# Output of a DFT surrogate for real and hypothetical materials (not simulated directly)

Calculations on BaZnOS(001)/Ca2PI(0001) with ML-r2SCAN+rVV10 with HSE06 band edges yield a valence band offset of BaZnOS with respect to Ca2PI of 0.6 eV.
Calculations on PtP2(110)/AlF3(10-14) with ML-r2SCAN+rVV10 with HSE06 band edges yield a valence band offset of PtP2 with respect to AlF3 of 5.9 eV.
Calculations on CsPbF3(100)/HgCdTe2(100) [zincblende (110)] with ML-r2SCAN+rVV10 with HSE06 band edges yield a valence band offset of CsPbF3 with respect to HgCdTe2 of -0.6 eV.
Calculations on LaSF(001)/LuNbO4(010) with ML-r2SCAN+rVV10 with HSE06 band edges yield a valence band offset of LaSF with respect to LuNbO4 of 1.9 eV.
With ML-r2SCAN+rVV10 with HSE06 band edges, we obtain for BaO(100)/SrGeO3(11-1) a valence band offset of BaO with respect to SrGeO3 of 2.9 eV.
With ML-r2SCAN+rVV10 with HSE06 band edges, we obtain for Rb2TeCl6(110)/WSe2(0001) a valence band offset of Rb2TeCl6 with respect to WSe2 of -1.9 eV.
Calculations on CaZnF4(101)/OsSi(100) with ML-r2SCAN+rVV10 with HSE06 band edges yield a valence band offset of CaZnF4 with respect to OsSi of -5.2 eV.
With ML-r2SCAN+rVV10 with HSE06 band edges, we obtain for Sr2B2O5(101)/NbBO4(110) a valence band offset of Sr2B2O5 with respect to NbBO4 of 1.1 eV.
With ML-r2SCAN+rVV10 with HSE06 band edges, we obtain for I4/mmm Bi2O2Se(112) on Fm-3m Rb2Te(111) a valence band offset of Bi2O2Se with respect to Rb2Te of -0.1 eV.
Calculations on BeTe(100)/DyCl3(010) with ML-r2SCAN+rVV10 with HSE06 band edges (remark: 4f levels left out) yield a valence band offset of BeTe with respect to DyCl3 of 4.0 eV.
With ML-r2SCAN+rVV10 with HSE06 band edges, we obtain for SnO2(100)/Li2CN2(101) a valence band offset of SnO2 with respect to Li2CN2 of -2.2 eV.
With ML-r2SCAN+rVV10 with HSE06 band edges, we obtain for Gd2O3(110)/Bi2O2Se(112) (remark: 4f levels left out) a valence band offset of Gd2O3 with respect to Bi2O2Se of -1.6 eV.
Calculations on SrTiN2(001)/Ba2ZrO4(001) with ML-r2SCAN+rVV10 with HSE06 band edges yield a valence band offset of SrTiN2 with respect to Ba2ZrO4 of 2.1 eV.
Calculations on Pm-3m Mg3NF3(100) on I4/mmm Bi2O2Se(112) with ML-r2SCAN+rVV10 with HSE06 band edges yield a valence band offset of Mg3NF3 with respect to Bi2O2Se of -1.1 eV.
Calculations on F-43m YPtSb(110) on Fm-3m CeO2(111) with ML-r2SCAN+rVV10 with HSE06 band edges yield a valence band offset of YPtSb with respect to CeO2 of 2.9 eV.
With ML-r2SCAN+rVV10 with HSE06 band edges, we obtain for InN(11-20)/Cu3NbSe4(110) a valence band offset of InN with respect to Cu3NbSe4 of -0.3 eV.
Calculations on GaAs(110)/cubic GaN(110) with ML-r2SCAN+rVV10 with HSE06 band edges yield a valence band offset of GaAs with respect to GaN of 1.7 eV.
Calculations on NaTmS2(10-14)/CaB2O4(101) with ML-r2SCAN+rVV10 with HSE06 band edges (remark: 4f levels left out) yield a valence band offset of NaTmS2 with respect to CaB2O4 of 2.6 eV.
With ML-r2SCAN+rVV10 with HSE06 band edges, we obtain for I4/mmm SnF4(001) on P-3m1 CaMg2As2(0001) a valence band offset of SnF4 with respect to CaMg2As2 of -5.5 eV.
Calculations on Pm-3m SrTiO3(110) on I-42d CuInS2(101), fit 3 with ML-r2SCAN+rVV10 with HSE06 band edges yield a valence band offset of SrTiO3 with respect to CuInS2 of -2.1 eV.
Calculations on ε-GaSe(0001)/ZrSiO4(110) with ML-r2SCAN+rVV10 with HSE06 band edges yield a valence band offset of GaSe with respect to ZrSiO4 of 4.0 eV.
Calculations on Fm-3m CdF2(111) on R-3m CaCN2(01-12) with ML-r2SCAN+rVV10 with HSE06 band edges yield a valence band offset of CdF2 with respect to CaCN2 of -3.6 eV.
Calculations on R-3m Sb2Te3(0001) on Fm-3m Li2O(111) with ML-r2SCAN+rVV10 with HSE06 band edges yield a valence band offset of Sb2Te3 with respect to Li2O of 0.8 eV.
Calculations on P42/mnm TiO2(110) on P42/mbc SeO2(100) with ML-r2SCAN+rVV10 with HSE06 band edges yield a valence band offset of TiO2 with respect to SeO2 of 1.4 eV.